Crystal & Space group & System & Functional & CV/V [MJ/(m³ K)] \\
\hline
triclinic Te3SO12 & P-1 & calculated at 300 K & ML-r²SCAN & 2.30 \\
K2SiS3 & C2/m & at 300 K & ML-r2SCAN+rVV10 & 1.37 \\
monoclinic Be2Ge2As3P & C2 & calculated at 300 K & ML-r²SCAN & 1.81 \\
Sr3Sc2O5F2 & I4/mmm & at 300 K & ML-r²SCAN & 2.35 \\
monoclinic Y5Zr2CuO13 & P2/m & calculated at 300 K & ML-r²SCAN & 2.54 \\
orthorhombic SnWO(AsO4) & P212121 & calculated at 300 K & ML-r2SCAN+U & 2.09 \\
monoclinic Ba2AgMoO6 & P21/c & calculated at 300 K & ML-r²SCAN & 2.39 \\
Ta3AsS6 & P63 & at 300 K & ML-r2SCAN+rVV10 & 1.84 \\
cubic Er2Pu2O7 & Fd-3m & calculated at 300 K & ML-r²SCAN & 2.49 \\
triclinic C4H20MnN4O18V6 & P-1 & calculated at 300 K & ML-r2SCAN+rVV10 & 2.19 \\
rhombohedral MgRh2RuO6 & R3 & calculated at 300 K & ML-r²SCAN & 2.93 \\
rhombohedral YSr2SbO6 & R3 & calculated at 300 K & ML-r2SCAN+U & 2.32 \\
monoclinic BaMnIrF7 & C2/c & calculated at 300 K & ML-r2SCAN+U & 2.50 \\
hexagonal LaSH & P63/mmc & calculated at 300 K & ML-r²SCAN & 1.64 \\
tetragonal HoPO4 & I41/amd & calculated at 300 K & ML-r²SCAN & 2.33 \\
triclinic Al2FeWO6 & P1 & calculated at 300 K & ML-r2SCAN+U & 2.94 \\
cubic K8Ni3H12Br2 & Pm-3m & calculated at 300 K & ML-r2SCAN+rVV10 & 1.52 \\
monoclinic Se2S & C2 & calculated at 300 K & ML-r2SCAN+rVV10 & 1.48 \\
cubic Lu2Si2O7 & Fd-3m & calculated at 300 K & ML-r²SCAN & 2.89 \\
monoclinic MgZrSi2O7 & C2 & calculated at 300 K & ML-r²SCAN & 2.35 \\
monoclinic Zr3TiO8 & P21/c & calculated at 300 K & ML-r²SCAN & 2.76 \\
BaFeGaF7 & C2/c & at 300 K & ML-r2SCAN+U & 2.63 \\
monoclinic Hg6Y2Al4O15 & C2 & calculated at 300 K & ML-r²SCAN & 2.21 \\
monoclinic Al5Ga2Sb5P2 & C2 & calculated at 300 K & ML-r²SCAN & 1.41 \\